Learned estimates of DFT results (not simulated directly):

At the ML-r2SCAN+rVV10 level, an I-42m Cu2CdSiTe4(001)/P63/mmc thulium(0001) stack (remark: this method failed a lab check) shows a work of interfacial separation of 2.41 J/m2.
At the ML-r2SCAN+rVV10 level, P42/mnm IrO2(101) on Pnma SnS(100) (remark: this method failed a lab check) shows a work of interfacial separation of 1.18 J/m2.
According to ML-r2SCAN+rVV10, a Cmcm Sr3Sn2O7(100)/P21/c neodymium disulfide (100) stack (remark: this method failed a lab check) has a work of interfacial separation of 0.73 J/m2.
At the ML-r2SCAN+rVV10 level, a P-3m1 titanium diselenide (0001)/Cmce Ba2PdF6(100) stack (remark: this method failed a lab check) shows a work of interfacial separation of 0.26 J/m2.
At the ML-r2SCAN+rVV10 level, Cmc21 Cs2Se3(010) on Cmce Ba2PdF6(100), fit 2 (remark: this method failed a lab check) shows a work of interfacial separation of 0.55 J/m2.
At the ML-r2SCAN+rVV10 level, a Pm-3m ThRh3(111)/I41/amd molybdenum monoboride (001) stack, fit 2 (remark: this method failed a lab check) shows a work of interfacial separation of 4.12 J/m2.
At the ML-r2SCAN+rVV10 level, an I-42d zinc tin phosphide (110)/P4/mbm yttrium tetraboride (001) stack, fit 3 (remark: this method failed a lab check) shows a work of interfacial separation of 2.33 J/m2.
According to ML-r2SCAN+rVV10, a R-3c LaCuO3(10-14)/F-43m gallium arsenide (110) stack (remark: this method failed a lab check) has a work of interfacial separation of 2.15 J/m2.
At the ML-r2SCAN+rVV10 level, a Fm-3m ceria(110)/F-43m niobium iron antimonide (110) stack (remark: this method failed a lab check) shows a work of interfacial separation of 2.28 J/m2.
At the ML-r2SCAN+rVV10 level, a P63/mmc ruthenium(10-11)/Fm-3m cobalt disilicide (110) stack (remark: this method failed a lab check) shows a work of interfacial separation of 4.99 J/m2.
According to ML-r2SCAN+rVV10, a Fm-3m niobium nitride (100)/Fm-3m gold(111) stack, fit 2 (remark: this method failed a lab check) has a work of interfacial separation of 1.88 J/m2.
According to ML-r2SCAN+rVV10, P4/nmm LaOF(100) on Fm-3m Be2C(111) (remark: this method failed a lab check) has a work of interfacial separation of 0.96 J/m2.